Estimated by a model fitted to DFT

Within surrogate r²SCAN+rVV10, Pm-3m FeNi3(100) on Fm-3m Al(111) is found to have a work of separation W_sep of 4.65 J/m².
Within surrogate r²SCAN+rVV10, cubic ZnSe (110) covered by rhombohedral RbTbSe₂ (101̄1) is found to have a work of separation W_sep of 0.26 J/m².
Pd(111) on Ti-ended Ti2SnC(0001) (211 MAX structure) was studied in surrogate r²SCAN+rVV10 (remark: this method has passed no lab check, and failed one on pairs that react), where its work of separation W_sep equals 5.48 J/m².
cubic SrTiO₃ (110) covered by CsCl-type NdCd (110) was studied in surrogate r²SCAN+rVV10 (remark: this method failed a lab check: work of separation), where its work of separation W_sep equals 2.07 J/m².
hexagonal TiSe (101̄0) covered by cubic AuZn (110) was studied in surrogate r²SCAN+rVV10, where its work of separation W_sep equals 1 J/m².
tetragonal BaTiO₃ (210) covered by rhombohedral Sr₂NI (101̄4) was studied in surrogate r²SCAN+rVV10, where its work of separation W_sep equals 2.15 J/m².
Within surrogate r²SCAN+rVV10, hexagonal VB₂ (101̄1) covered by tetragonal TiSb₂ (110) is found to have a work of separation W_sep of 2.14 J/m².
F-43m YNiBi(110) on Pa-3 ZnSe2(110) was studied in surrogate r²SCAN+rVV10, where its work of separation W_sep equals 2.22 J/m².